Rough figures, taken from calculations and perturbed at random

wurtzite GaN (#186), defect pair of Zn incorporated on the Ga sublattice and Li incorporated on the Ga sublattice (ZnGa–LiGa)
functional: approximate hybrid DFT (HSE06)
binding energy (positive if they attract) (Li_Ga(-1) + Zn_Ga(-1) → Li_Ga–Zn_Ga(-2)): 0.41 eV

hexagonal La2O3 (P-3m1), Ge on La's site next to N on O's site
functional: approximate hybrid DFT (HSE06)
remark: the host may rearrange around N_O(+1)
binding energy (positive if they attract) (Ge_La(+1) + N_O(+1) → Ge_La–N_O(+2)): 1.05 eV

4H-SiC (P63mc), B on C's site next to vanadium (V, which isn't a vacancy) on Si's site
functional: approximate hybrid DFT (HSE06)
binding energy (positive if they attract) (B_C(-1) + vanadium_Si(0) → B_C–vanadium_Si(-1)): 0.19 eV

α-Al₂O₃, defect pair of the Al vacancy and N incorporated on the O sublattice (VAl–NO)
functional: approximate hybrid DFT (HSE06)
remark: N_O–v_Al(+2) can rearrange into a lower defect; N_O–v_Al can rearrange into a lower defect; v_Al can rearrange into a lower defect
binding energy (positive if they attract) (N_O(+2) + v_Al(0) → N_O–v_Al(+2)): 5.69 eV

cubic Sc₂O₃ (#206), defect pair of Si incorporated on the Sc sublattice and Si incorporated on the Sc sublattice (SiSc–SiSc)
functional: approximate hybrid DFT (HSE06)
binding energy (positive if they attract) (Si_Sc(+1) + Si_Sc(+1) + h⁺ → Si_Sc–Si_Sc(+3)): 0.42 eV

monoclinic Ga₂O₃, defect pair of N incorporated on the O sublattice and Be incorporated on the Ga sublattice (NO–BeGa)
functional: approximate hybrid DFT (HSE06)
binding energy (positive if they attract) (between neutral defects): 0.37 eV

baddeleyite (ZrO₂), defect pair of Ca incorporated on the Zr sublattice and C incorporated on the O sublattice (CaZr–CO)
functional: approximate hybrid DFT (HSE06)
binding energy (positive if they attract) (C_O(+1) + Ca_Zr(-2) → C_O–Ca_Zr(-1)): 0.73 eV

HfZrO4 (Pc), La on Hf's site next to Ta on Hf's site, an ordered alloy
functional: approximate hybrid DFT (HSE06)
binding energy (positive if they attract) (La_Hf(-1) + Ta_Hf(-1) → La_Hf–Ta_Hf(-2)): -0.46 eV

monoclinic HfO₂, defect pair of Ta incorporated on the Hf sublattice and Mg incorporated on the Hf sublattice (TaHf–MgHf)
functional: approximate hybrid DFT (HSE06)
binding energy (positive if they attract) (between neutral defects): 3.47 eV

wurtzite ZnO, defect pair of a H interstitial defect and N incorporated on the O sublattice (Hᵢ–N_O)
functional: approximate hybrid DFT (HSE06)
binding energy (positive if they attract) (N_O(-1) + H_i(+1) → N_O–H_i(0)): 1.42 eV

zinc blende CdTe (#216), defect pair of the Cd vacancy and Ga incorporated on the Cd sublattice (VCd–GaCd)
functional: approximate hybrid DFT (HSE06)
binding energy (positive if they attract) (Ga_Cd(+1) + v_Cd(-2) → Ga_Cd–v_Cd(-1)): 0.81 eV

InGaZnO₄ (#10), defect pair of a H interstitial defect and the In vacancy (Hᵢ–V_In), chemically ordered alloy
functional: approximate hybrid DFT (HSE06)
remark: v_In–H_i(+2) can rearrange into a lower defect; the host may rearrange around v_In–H_i(+2); the host may rearrange around v_In(0)
binding energy (positive if they attract) (v_In(0) + H_i(+1) + h⁺ → v_In–H_i(+2)): 1.96 eV

cubic InP (#216), defect pair of S incorporated on the P sublattice and O incorporated on the P sublattice (SP–OP)
functional: approximate hybrid DFT (HSE06)
remark: the host may rearrange around O_P–S_P(0)
binding energy (positive if they attract) (O_P(0) + S_P(+1) + e⁻ → O_P–S_P(0)): 0.17 eV

Si-I, defect pair of Te at a substitutional site and Sn at a substitutional site (TeSi–SnSi)
functional: approximate hybrid DFT (HSE06)
binding energy (positive if they attract) (Sn_Si(0) + Te_Si(0) → Sn_Si–Te_Si(0)): 0.18 eV

cubic Y₂O₃ (#206), defect pair of Zr incorporated on the Y sublattice and F incorporated on the O sublattice (ZrY–FO)
functional: approximate hybrid DFT (HSE06)
binding energy (positive if they attract) (between neutral defects): 0.32 eV

zinc blende GaP (#216), defect pair of Te incorporated on the P sublattice and N incorporated on the P sublattice (TeP–NP)
functional: approximate hybrid DFT (HSE06)
binding energy (positive if they attract) (between neutral defects): 0.77 eV